## non-crystalline Al-B-O-N (cation ratio Al:B = 57:43, N/(N+O) = 0.15)
ML-r2SCAN+rVV10 results
remark: a learned potential made the glass
E: 120 GPa

## non-crystalline Ta0.73Hf0.18Y0.09Ox
ML-r2SCAN+rVV10 results
remark: a learned potential made the glass
E: 101 GPa

## non-crystalline Bi0.51Zr0.43Nb0.06Ox
ML-r2SCAN+rVV10 results
remark: a learned potential made the glass
E: 74 GPa

## non-crystalline W–Te–S (12 at.% W, 54 at.% Te and 34 at.% S)
ML-r2SCAN+rVV10 results
remark: a learned potential made the glass
E: 21 GPa

## amorphous Sn45Zr26Zn22Bi7 oxide
ML-r2SCAN+rVV10 results
remark: a learned potential made the glass
E: 116 GPa

## amorphous Bi54La34Ta12 oxide
ML-r2SCAN+rVV10 results
remark: a learned potential made the glass
E: 54 GPa

## a-Fe–W–Al–B (77 at.% Fe, 7 at.% W, 3 at.% Al and 13 at.% B)
ML-r2SCAN results
remark: a learned potential made the glass; the modulus is about 15% above a fully relaxed glass's
E: 162 GPa

## non-crystalline Zn0.6Sn0.18Ge0.15W0.07Ox
ML-r2SCAN+rVV10 results
remark: a learned potential made the glass
E: 92 GPa